The numbers that follow are not calculations or measurements: all are machine-learned estimates of what the specified method would give. Some random noise has been added.

With the estimated r2SCAN functional, the bulk-to-interface transfer energy (dopant energy at the best interface site minus that in the semiconductor) for an extra vanadium atom between lattice sites at the interface of Si(110) with an overlayer of Ta3Sn (remark: an idealized interface) works out to -2.8 eV.
For a single O interstitial and one vanadium atom in an interstitial position on neighbouring sites in Si2N2O, the neutral-state binding energy at the estimated HSE06 level of theory is 5.33 eV.
Estimated HSE06 | a pair of adjacent defects in WS2 (P63/mmc) comprising the W monovacancy and Bi on the W sublattice | binding energy (drop in energy from two distant neutral defects to one neutral pair) | about 0.9 eV
If estimated r2SCAN is used for the interface between Al(111) and TaB(111) (CrB structure) containing Si at a dose of 6.1e14 cm^-2 (remark: not checked against measurements), the resulting work of separation is about 1.31 J/m².
For the nearest-neighbour pair of substitutional Sn on the Mo site and one F atom in place of a host S atom in monolayer MoS2, the pair dissociation energy (energy needed to split the neutral pair into isolated neutral defects) at the estimated HSE06 level of theory is about 2.2 eV.
In this work, the complex binding energy (sum of the two neutral formation energies minus that of the neutral pair) for the Zr interstitial directly beside the N interstitial in 4H-SiC at the estimated HSE06 level is about 3.6 eV.
For reference, the estimated r2SCAN+rVV10 relaxed interfacial work of separation for the Sr(111)/TaN-ended ε-Fe2N-type Ta2N(-12-11) junction incorporating Mg at 3.9 atoms per nm² (remark: this method has passed no lab check, and failed one on pairs that react) is 1.7 J/m2.
In estimated r2SCAN+rVV10, the relaxed work of adhesion associated with the interface between Cu3Au(111) and IrO2(101) (rutile structure) containing 0.56 ML of O (remark: this method has passed no lab check, and failed one on pairs that react) is 2.2 J/m2.
The impurity-modified work of separation for α-MoB-type WB(110) covered first with N impurities at 2.7e14 cm⁻² and then with NiAl(110) (remark: not checked against measurements), according to estimated r2SCAN, is 2.1 J/m².
[estimated r2SCAN+rVV10] The relaxed separation energy per unit area for Pt(001) deposited over 7.5 atoms/nm² of Cr on Pd2Si(11-21) (Fe2P structure) (remark: this method has passed no lab check, and failed one on pairs that react) is 3.6 J/m².
Result for the Au_i defect located at the SiGe(001)/Tm boundary (remark: an idealized interface), estimated r2SCAN level, dopant segregation energy: -3.5 eV.
The estimated HSE06 neutral-state binding energy for the nearest-neighbour pair of the Y-on-Ge substitution and an interstitial S atom in SiGe (F-43m) is about 2.55 eV.
With exchange and correlation described by estimated r2SCAN+rVV10, the relaxed work of separation (impurity left on the energetically preferred surface) for the Cu(111)/β-gallia-type Ga2O3(100) interface after the addition of a sheet density of 5.7e14 C atoms per cm² (remark: this method failed a lab check: a work of adhesion's change between two substrates) is 0.3 J/m2.
In the estimated r2SCAN description of Pt(001) bonded to rock salt-type MgO(110) with 2.0 C atoms per square nanometre in between (remark: not checked against measurements), the relaxed separation work is 1.5 J/m².
When Cu3Au(111) on SrO(001) (rock salt structure) with 1.4e15 O atoms per square centimetre trapped beneath the film (remark: not checked against measurements) is treated with estimated r2SCAN, the relaxed work of separation (cost per unit area of detaching the film, with the impurity on the more favourable face) is 0.8 J/m2.
The short answer is that the estimated r2SCAN best-site segregation energy for B on the Si sublattice at the buried interface of Cu3Se2-covered Si(110) (remark: an idealized interface) is -0.70 eV.
Note that the estimated r2SCAN energy of segregation (dopant at the optimal interface site minus dopant in the semiconductor) for interstitial Au at the interface between CrGe and Si(111) (remark: an idealized interface) is -1.2 eV.
